Estimated by a model fitted to DFT

surrogate r²SCAN+rVV10 gives CoGa(110) on hafnium diboride (0001) a work of separation of 4.6 J/m².

surrogate r²SCAN+rVV10 predicts that I4/mcm Hf2Ge(101) on P-3m1 Er2O2Se(0001) (remark: this method failed a lab check: work of separation) has a work of separation of 1.81 J/m².

surrogate r²SCAN+rVV10 predicts that Rh(001) on Si-ended Ti3SiC2(0001) (312 MAX structure) (remark: this method has passed no lab check, and failed one on pairs that react) has a work of separation of 6.09 J/m².

surrogate r²SCAN+rVV10 gives Fm-3m ThN(100) on P42/mnm MgH2(100) (remark: this method failed a lab check: work of separation) a work of separation of 1.08 J/m².

surrogate r²SCAN+rVV10 predicts that sodium(100) on cuprous oxide (110) (remark: this method failed a lab check: work of separation) has a work of separation of 1.38 J/m².

surrogate r²SCAN+rVV10 predicts that P-6m2 WC(10-10) on I-4 ZnGa2S4(100) (remark: this method failed a lab check: work of separation) has a work of separation of 0.89 J/m².

surrogate r²SCAN+rVV10 gives Ti₃AlN(110) on InGaAs₂(112) [zincblende (110)] (remark: this method failed a lab check: work of separation) a work of separation of 3.19 J/m².

surrogate r²SCAN+rVV10 gives ditantalum silicide (101) on lanthanum antimonide (100) a work of separation of 1.89 J/m².

surrogate r²SCAN+rVV10 gives gold(I) iodide (001) on titanium dioxide (100) (P4₂/mnm) a work of separation of 0.24 J/m².

surrogate r²SCAN+rVV10 predicts that t-HfO₂(001) on rubidium iodide (110) has a work of separation of 0.34 J/m².

surrogate r²SCAN+rVV10 gives tantalum digermanide (10-10) on protactinium(110) a work of separation of 3.43 J/m².

surrogate r²SCAN+rVV10 gives C2/m TaSb2(001) on C2/m HgCdO2(11-1) (remark: this method failed a lab check: work of separation) a work of separation of 2.77 J/m².

surrogate r²SCAN+rVV10 gives yttrium sesquicarbide (100) on lead(100) a work of separation of 1.35 J/m².

surrogate r²SCAN+rVV10 gives R-3m AgInO2(01-12) on P2/c ScNbO4(010) a work of separation of 0.93 J/m².

surrogate r²SCAN+rVV10 gives Pm-3n W(110) on Fm-3m Rb2TeCl6(110) (remark: this method failed a lab check: work of separation) a work of separation of 2.19 J/m².

surrogate r²SCAN+rVV10 predicts that silica(001) (P4₁2₁2) on AgYTe₂(100) has a work of separation of 1.59 J/m².

surrogate r²SCAN+rVV10 predicts that barium chloride (001) on potassium hydride (100) has a work of separation of 0.36 J/m².

surrogate r²SCAN+rVV10 gives F-43m BP(110) on P-43m Cu3NbS4(110) a work of separation of 1.07 J/m².

surrogate r²SCAN+rVV10 predicts that silver aluminum selenide (101) on potassium aurate (010) has a work of separation of 0.29 J/m².

surrogate r²SCAN+rVV10 predicts that a lead(001)/CuAl2-type ditungsten boride (101) stack (remark: this method has passed no lab check, and failed one on pairs that react) has a work of separation of 2.19 J/m².

surrogate r²SCAN+rVV10 gives R-3m Sb(0001) on Pmn21 Ag3PS4(010) (remark: this method failed a lab check: work of separation) a work of separation of 0.36 J/m².

surrogate r²SCAN+rVV10 gives R-3m PtTe(0001) on R-3m CdCN2(01-12) (remark: this method failed a lab check: work of separation) a work of separation of 0.45 J/m².

surrogate r²SCAN+rVV10 predicts that Bi₁₂GeO₂₀(100) on gallium fluoride (01-12) has a work of separation of 1.17 J/m².

surrogate r²SCAN+rVV10 predicts that Fm-3m ZrN(100) on P42/m PdS(001) (remark: this method failed a lab check: work of separation) has a work of separation of 2.45 J/m².